## tetragonal Sc₂CoFe₅ (space group P-4m2)
ML-r2SCAN results
plasma frequency: 3.7 eV

## rhombohedral Rh₃Al₃Mn₈ (space group R-3m)
ML-r2SCAN results
plasma frequency: 2.2 eV

## tetragonal Pd₉Cr₂Sc (space group P4/mmm)
ML-r2SCAN results
plasma frequency: 3.2 eV

## orthorhombic AuAgMg₄Sr (space group Cmm2)
ML-r2SCAN results
plasma frequency: 4.9 eV

## orthorhombic In₄CoBa (space group Pmma)
ML-r2SCAN results
plasma frequency: 2.7 eV

## cubic PdBa₂ (space group Fd-3m)
ML-r2SCAN results
plasma frequency: 1.9 eV

## MnV2Ga2Cu3Si (space group P4/nmm)
ML-r2SCAN results
plasma frequency: 2.8 eV

## tetragonal HfZr₂ (space group I4/mcm)
ML-r2SCAN results
plasma frequency: 3.6 eV